Surrogate-model predictions

1. cubic BN, vacancy-mediated Cd_B (V_B partner) in the -4 charge state: ML-predicted r2SCAN activation energy for migration 3.23 eV
2. bixbyite In2O3, Ag on In's site next to Zn on In's site: ML-predicted HSE06 binding energy, neutral complex from neutral partners 0.93 eV
3. B4 ZnO, Na-on-Zn substitution and one Ta atom in place of a host Zn atom side by side: ML-predicted HSE06 binding energy (positive if they attract) (between neutral defects) 3.24 eV
4. Hf0.5Zr0.5O2 in hafnia's polar orthorhombic form, with Hf and Zr in alternate (001) planes, manganese replacing a zirconium atom next to interstitial nitrogen: estimated HSE06 (remark: shallow levels aren't counted) ε(+1/0) above the valence band maximum 2.06 eV